Machine-learning estimates for real and hypothetical materials (not simulated directly).

## Hf2TiS6 in C2/m, Hf-site vanadium, in the growth that favours it most
ML-r2SCAN+rVV10 with HSE06 band edges results
remark: further charges may be stable
ΔHf (EF = E_VBM + Eg/2): 0.56 eV

## LaGa26As27 in F-43m, Vac_La defect, in the growth that favours it most
ML-r2SCAN with HSE06 band edges results
remark: further charges may be stable
ΔHf (EF = E_VBM + Eg/2): 1.83 eV

## AgCd2AlS4 in I-42m, Fe on Al's site, in the growth that favours it most
ML-r2SCAN with HSE06 band edges results
remark: further charges may be stable
ΔHf (EF = E_VBM + Eg/2): 0.30 eV

## monoclinic zinc diarsenide, O_As defect, in the growth that favours it most
ML-r2SCAN with HSE06 band edges results
remark: further charges may be stable
ΔHf (EF = E_VBM + Eg/2): 2.00 eV

## CsKPtS2 in Imm2, Cs vacancy, in the growth that favours it most
ML-r2SCAN+rVV10 with HSE06 band edges results
remark: further charges may be stable
ΔHf (EF = E_VBM + Eg/2): 0.28 eV

## BeCu7PSe3S6 in I-4, Li_i defect
an ML model of the study of a defect (r2SCAN+rVV10, against HSE06's band edges) results
remark: further charges may be stable
defect formation energy at mid-gap under the most favorable growth conditions: 1.24 eV

## Mg5CdS6 in C2/m, F_S defect, in the growth that favours it most
ML-r2SCAN with HSE06 band edges results
remark: further charges may be stable
ΔHf (EF = E_VBM + Eg/2): 0.78 eV

## magnesium oxide (MgO) in P63mc, Mn_Mg defect, in the growth that favours it most
ML-r2SCAN with HSE06 band edges results
remark: further charges may be stable
ΔHf (EF = E_VBM + Eg/2): 0.00 eV